| Crystal | Space group | Theory | Remark | Result |
|---|---|---|---|---|
| MgS1−xSex (x = 0.4375)/Zn0.8125Mg0.1875S0.375Se0.625 heterojunction grown on GaAs(110) | - | ML-HSE06 with spin–orbit coupling | this method failed a lab check | CBM of Zn0.8125Mg0.1875S0.375Se0.625 relative to MgS0.5625Se0.4375 -0.5 eV |
| Ge2SnO6 | I4/m | ML-r2SCAN+rVV10 | - | E_f -1.8 eV/atom |